# A fitted model's guesses for materials that may not exist (not first-principles results)

Formula & Functional & Remark & CBO (second layer relative to the first layer) [eV] \\
\hline
Si0.15625Ge0.84375/Si0.28125Ge0.65625Sn0.0625 on Zn0.3125Mg0.6875S(001) & ML-HSE06 + spin-orbit coupling & this method failed a lab check & -0.15 \\
GaAs$_{1-x}$Sb$_{x}$ (x = 0.4375)–Al$_{x}$Ga$_{1-x}$As (x = 0.1875) heterointerface on InP(001) & ML-HSE06 + spin-orbit coupling & this method failed a lab check & -0.05 \\
Hg0.6875Cd0.3125Te/MgTe on Zn0.375Cd0.625Te(001) & ML-HSE06 + spin-orbit coupling & this method failed a lab check & 1.72 \\
InAs–AlP$_{1-x}$Sb$_{x}$ (x = 0.875) heterointerface on InAs(001) & ML-HSE06 + spin-orbit coupling & this method failed a lab check & 1.27 \\
In$_{x}$Al$_{1-x}$N (x = 0.3125)–Al$_{x}$Ga$_{1-x}$N (x = 0.625) heterointerface on In$_{0.375}$Ga$_{0.625}$N(0001) & ML-HSE06 + spin-orbit coupling & this method failed a lab check & 0.66 \\
GaAs$_{1-x}$P$_{x}$ (x = 0.5625)–AlAs heterointerface on AlP(001) & ML-HSE06 + spin-orbit coupling & this method failed a lab check & -0.54 \\
ZnS$_{1-x}$Se$_{x}$ (x = 0.5625)–Ge heterointerface on Si$_{0.0625}$Ge$_{0.9375}$(001) & ML-HSE06 + spin-orbit coupling & this method failed a lab check & -0.08 \\
AlAs$_{1-x}$Sb$_{x}$ (x = 0.5)–In$_{x}$Al$_{1-x}$P (x = 0.8125) heterointerface on GaSb(001) & ML-HSE06 + spin-orbit coupling & this method failed a lab check & -0.39 \\
In$_{0.25}$Al$_{0.25}$Ga$_{0.5}$As–In$_{x}$Al$_{1-x}$As (x = 0.6875) heterointerface on InAs(001) & ML-HSE06 + spin-orbit coupling & this method failed a lab check & 0.00 \\
In0.1875Al0.125Ga0.6875As/Al0.5Ga0.5P on GaAs(001) & ML-HSE06 + spin-orbit coupling & this method failed a lab check & -0.04 \\
In$_{0.125}$Al$_{0.0625}$Ga$_{0.8125}$As$_{0.75}$Sb$_{0.25}$–In$_{0.25}$Al$_{0.6875}$Ga$_{0.0625}$As heterointerface on GaAs(001) & ML-HSE06 + spin-orbit coupling & this method failed a lab check & 0.21 \\
GaAs–Ge$_{1-x}$Sn$_{x}$ (x = 0.125) heterointerface on AlAs$_{0.75}$P$_{0.25}$(001) & ML-HSE06 + spin-orbit coupling & this method failed a lab check & -0.15 \\
In$_{x}$Al$_{1-x}$P (x = 0.125)–In$_{x}$Al$_{1-x}$As (x = 0.25) heterointerface on GaSb(001) & ML-HSE06 + spin-orbit coupling & this method failed a lab check & 0.34 \\
In$_{x}$Ga$_{1-x}$Sb (x = 0.25)–InSb heterointerface on In$_{0.25}$Al$_{0.75}$Sb(001) & ML-HSE06 + spin-orbit coupling & this method failed a lab check & 0.05 \\
In0.9375Ga0.0625As/In0.25Ga0.75As on InP(001) & ML-HSE06 + spin-orbit coupling & this method failed a lab check & 0.23 \\
Zn$_{x}$Cd$_{1-x}$Se (x = 0.5625)–InP heterointerface on InP(001) & ML-HSE06 + spin-orbit coupling & this method failed a lab check & -0.01 \\
ZnTe–MgS$_{1-x}$Te$_{x}$ (x = 0.5) heterointerface on ZnTe(001) & ML-HSE06 + spin-orbit coupling & this method failed a lab check & 0.00 \\
InAs$_{1-x}$Sb$_{x}$ (x = 0.25)–InP$_{1-x}$Sb$_{x}$ (x = 0.125) heterointerface on AlAs(001) & ML-HSE06 + spin-orbit coupling & this method failed a lab check & 0.33 \\
In0.25Al0.75As0.4375Sb0.5625/AlSb on In0.85Ga0.15As(110) & ML-HSE06 + spin-orbit coupling & this method failed a lab check & -0.05 \\
In$_{x}$Ga$_{1-x}$Sb (x = 0.1875)–In$_{x}$Al$_{1-x}$As (x = 0.375) heterointerface on In$_{0.125}$Al$_{0.875}$Sb(001) & ML-HSE06 + spin-orbit coupling & this method failed a lab check & -0.05 \\
In0.125Al0.875As/Al0.625Ga0.375As0.375Sb0.625 on In0.75Al0.25As(001) & ML-HSE06 + spin-orbit coupling & this method failed a lab check & 0.40 \\
InAs$_{1-x}$Sb$_{x}$ (x = 0.0625)–Al$_{x}$Ga$_{1-x}$Sb (x = 0.875) heterointerface on Al$_{0.5}$Ga$_{0.5}$Sb(001) & ML-HSE06 + spin-orbit coupling & this method failed a lab check & 1.44 \\
In0.0625Al0.5Ga0.4375As/Si0.46875Ge0.46875Sn0.0625 on GaAs(001) & ML-HSE06 + spin-orbit coupling & this method failed a lab check & -0.38 \\
Hg$_{0.25}$Mg$_{0.75}$Se$_{0.8125}$Te$_{0.1875}$–In$_{0.5625}$Al$_{0.375}$Ga$_{0.0625}$Sb heterointerface on In$_{0.5}$Al$_{0.5}$Sb(001) & ML-HSE06 + spin-orbit coupling & this method failed a lab check & 0.39 \\